Approximate values from a learned model for materials that may not exist (not first-principles results):

ML-r²SCAN gives tetragonal Pt2Mg3AuS4 [P-4m2] a permittivity at 633 nm (ε1) of 4.1. ML-r²SCAN gives rhombohedral FeTiCO [R3m] a permittivity at 633 nm (ε1) of 4.0. ML-r²SCAN predicts that hexagonal Y2BeGe2Si [P6_3/mmc] has a permittivity at 633 nm (ε1) of 0.7. ML-r²SCAN gives monoclinic Sc6TeSe5 [C2/m] a permittivity at 633 nm (ε1) of -3.5. ML-r²SCAN gives hexagonal Li4NiSb2Pt [P-6m2] a permittivity at 633 nm (ε1) of 1.6. ML-r²SCAN gives tetragonal TiCoPdSn [I-4m2] a permittivity at 633 nm (ε1) of 8.9. ML-r²SCAN predicts that rhombohedral LaY2Pd2Ga7 [R-3m] has a permittivity at 633 nm (ε1) of 0.1. ML-r²SCAN gives tetragonal ordered Ba1.5Ca1.5Sn4 [I-42m] a permittivity at 633 nm (ε1) of 5.9. ML-r²SCAN predicts that orthorhombic ThAuAl2 [Cmcm] has a permittivity at 633 nm (ε1) of 1.4. ML-r²SCAN predicts that orthorhombic Ba5Mg11Zn8Cu6Ge6 [Amm2] has a permittivity at 633 nm (ε1) of -0.3. ML-r²SCAN predicts that PuPd [Pnma] has a permittivity at 633 nm (ε1) of -1.1. ML-r²SCAN predicts that monoclinic Ca3Co4Zn2 [C2/m] has a permittivity at 633 nm (ε1) of -1.3. ML-r²SCAN predicts that tetragonal Ru3Zn [P4mm] has a permittivity at 633 nm (ε1) of -0.7. ML-r²SCAN predicts that tetragonal Ag4AuGa3 [I4/mmm] has a permittivity at 633 nm (ε1) of -24.5. ML-r²SCAN gives rhombohedral Co3Cr [R-3m] a permittivity at 633 nm (ε1) of -5.8. ML-r²SCAN gives AsIr [P4/mmm] a permittivity at 633 nm (ε1) of 8.5.